Surrogate-model predictions

According to ML-estimated HSE06, the Ca-on-W substitution and substitutional K on the W site side by side in bulk 2H-WSe2 (remark: shallow levels aren't counted) has a (-1/-2) level measured from the valence band maximum of 0.89 eV.
At the ML-predicted HSE06 level, a single H interstitial as a nearest neighbour of Lu at a site normally held by Ge in rutile GeO2 (remark: shallow levels aren't counted) shows a position of the +1/0 level above the VBM of 0.29 eV.
According to ML-HSE06, a cadmium atom occupying an aluminum site paired with a chlorine interstitial in wurtzite AlN (remark: shallow levels aren't counted) has a ε(0/-1) referenced to the valence band edge of 3.69 eV.
According to ML-estimated HSE06, Fe on Zn's site next to Nb on Zn's site in wurtzite ZnO in P63mc (remark: shallow levels aren't counted) has an energy of the +4/+3 transition above the valence band top of 0.52 eV.
According to ML-predicted HSE06, the Ge_Ga-O_As complex in zinc-blende GaAs (remark: shallow levels aren't counted) has a position of the +2/0 level above the VBM of 0.33 eV.
According to surrogate HSE06, the Mo_Al substitutional defect and the C_O substitutional defect side by side in rhombohedral LaAlO3 in R-3c (remark: shallow levels aren't counted) has a transition level for 0/-1 relative to the VBM of 3.66 eV.
At the ML-HSE06 level, interstitial Mn as a nearest neighbour of the H interstitial in orthorhombic Si2N2O (remark: shallow levels aren't counted) shows a 0/-1 level relative to the VBM of 5.31 eV.
According to ML-predicted HSE06, a fluorine atom at an interstitial site beside a zirconium vacancy in monoclinic ZrO2 (remark: shallow levels aren't counted) has a -3/-5 thermodynamic level (from VBM) of 2.71 eV.
According to ML-estimated HSE06, Ge occupying one Si site paired with the Be-on-Si substitution at nearest-neighbour distance in β-Si3N4 in P63/m (remark: shallow levels aren't counted) has a transition level above valence band (-1/-2) of 1.51 eV.
According to estimated HSE06, the Hf_La-N_i pair in hexagonal La2O3 in P-3m1 (remark: shallow levels aren't counted) has a (-1/-2) level measured from the valence band maximum of 4.96 eV.
At the ML-HSE06 level, a nearest-neighbor pair of a Re_Hf substitution and arsenic substituting for hafnium in polar orthorhombic HfO2 in Pca21 (remark: shallow levels aren't counted) shows an energy of the +2/0 transition above the valence band top of 3.22 eV.
At the ML-predicted HSE06 level, a magnesium vacancy next to interstitial potassium in MgO in Fm-3m (remark: shallow levels aren't counted) shows a (+1/0) level measured from the valence band maximum of 0.45 eV.
At the surrogate HSE06 level, C replacing an O atom next to a Se_O substitution in HfZrO4 in Pc (an ordered alloy) (remark: shallow levels aren't counted) shows a transition level above valence band (+2/0) of 3.04 eV.
At the estimated HSE06 level, the C_Sn-Ti_Sn complex in rutile SnO2 in P42/mnm (remark: shallow levels aren't counted) shows a transition level for +1/0 relative to the VBM of 0.85 eV.
At the ML-estimated HSE06 level, the first-neighbour pair formed by one S atom in place of a host O atom and the F-on-O substitution in anatase TiO2 in I41/amd (remark: shallow levels aren't counted) shows a thermodynamic charge transition level (+5/+3) from the valence band of 1.95 eV.
At the estimated HSE06 level, the first-neighbour pair formed by a single Be interstitial and a single Si atom replacing In in In0.5Ga0.5As, with In and Ga in alternate (001) planes (the real alloy is mostly random) (remark: shallow levels aren't counted) shows a +3/+1 level, VBM-referenced of 0.31 eV.
According to ML-predicted HSE06, the Ge_Y-Ni_i complex in bixbyite Y2O3 (remark: shallow levels aren't counted) has a ε(+3/+2) above the valence band maximum of 1.68 eV.
According to estimated HSE06, one Pd atom in place of a host Si atom paired with an interstitial Si atom at nearest-neighbour distance in diamond cubic Si (remark: shallow levels aren't counted) has a +2/+1 ionization level above the VBM of 0.15 eV.
According to ML-predicted HSE06, the Zn_Ga-O_i complex in beta-Ga2O3 in C2/m (remark: shallow levels aren't counted) has a transition level for 0/-1 relative to the VBM of 2.09 eV.
According to estimated HSE06, Cl on O's site next to interstitial Li in wurtzite BeO in P63mc (remark: shallow levels aren't counted) has a position of the +2/0 level above the VBM of 6.92 eV.
At the ML-estimated HSE06 level, the nearest-neighbour configuration of the O_i defect and the Lu_Ga substitutional defect in crystalline InGaZnO4, with Ga and Zn ordered in rows (remark: shallow levels aren't counted) shows a transition level above valence band (+2/+1) of 0.25 eV.
At the ML-estimated HSE06 level, a single Be interstitial in the first coordination shell of interstitial Cl in 4H-SiC (remark: shallow levels aren't counted) shows a ε(+1/-1) referenced to the valence band edge of 2.66 eV.
According to ML-predicted HSE06, a nearest-neighbor pair of a N_i interstitial and F in place of one N atom in wurtzite GaN in P63mc (remark: shallow levels aren't counted) has a thermodynamic +2/+1 level above the valence band of 0.32 eV.
According to ML-HSE06, a nearest-neighbor pair of an extra, interstitial fluorine atom and substitutional silver on the silicon sublattice in alpha-quartz SiO2 in P3221 (remark: shallow levels aren't counted) has a (+1/0) level measured from the valence band maximum of 0.72 eV.